Estimates, from a fitted model

Columns: ML-estimated cell parameter c [ångströms]; ML-estimated bulk modulus [GPa]; ML-estimated thermal expansion coefficient [10⁻⁶/K]; ML-estimated melting point [K]; ML-estimated highest phonon frequency [cm⁻¹]
hexagonal KSb₃I₁₀ (P6₃): 14.50 12 33 527 170
tetragonal PrCoAs₀.₉₄Ge₀.₀₆Se (P4/nmm): 10.27 80 14 1571 264
P-62m IrAsCu: 3.865 170 11 1313 264
tetragonal BeWO₄ (I-4): 5.71 58 7.6 1360 1034
tetragonal GdSrSbO (P4/nmm): 14.40 62 14 1952 392
tetragonal SmSb₂Pt (P4/nmm): 9.95 100 13 1635 174
P63/mmc Mn3Mo: 5.84 160 14 1652 287
hexagonal B₂.₉₁P₀.₀₉Os₂ (P6₃/mmc): 14.03 380 5.6 2357 798
hexagonal CaZnSi (P6₃/mmc): 8.84 59 15 1327 326
P63 La3BMoO9: 6.51 90 10 1713 1288
P42/mcm Fe2Ag2SnSe4: 10.63 47 13 976 240
tetragonal Co₂CuRu₂Se₈ (I4₁/acd): 12.01 90 11 1141 301
R-3c Bi0.37Cr1.63O3: 14.22 190 7.7 1994 700
tetragonal TmCaGe (I4₁md): 8.42 60 14 1822 219
hexagonal LuIrP (P6₃/mmc): 7.85 170 9 2174 353
tetragonal Na₂Sr₂Ta₃O₁₀ (I4/mmm): 19.77 130 10 1927 883
P63mc NaYGe: 6.46 52 17 1507 225
tetragonal La₃Al₄Ge (I4/mcm): 8.71 67 12 1628 337
hexagonal SmSiTaO₂ (P6₃/mcm): 10.49 170 8 2163 638
tetragonal LuFe₀.₆Ga₁₁.₄ (I4/mmm): 7.59 79 19 744 256
tetragonal Na₂MnSi₂Se₆ (I4/mcm): 14.91 26 17 914 485
tetragonal Cu₂PdGeSe₄ (I-4): 10.47 69 9 937 262
hexagonal Sr₃As₁.₄₇B₀.₅₃O₂.₇₆ (P6₃/mmc): 13.13 53 15 1721 1104
rhombohedral MnSr(BO₃)₂ (R-3): 15.01 110 9 1548 1260
rhombohedral CuRh₀.₈₅Mn₀.₁₅O₂ (R-3m): 19.31 170 4.8 1550 686
tetragonal KTlC₄P₄ (I4₁/a): 11.77 13 28 554 1776
tetragonal CaNb₂Si₂ (I4/mmm): 9.11 110 10 2101 414
rhombohedral HoFeMg₄Ge₂ (R-3m): 10.96 69 16 1298 301
hexagonal KCaSb (P-62m): 6.49 26 21 1340 198
tetragonal Ta₁.₁₆Ni₆.₈₄B₂ (P4/mbm): 3.607 240 10 1655 568
rhombohedral NaFe₁.₄₅V₀.₅₅PO₁₂S₂ (R-3c): 16.80 55 10 1034 1336
hexagonal HoMn₆Pb₆ (P6/mmm): 7.53 56 20 1146 218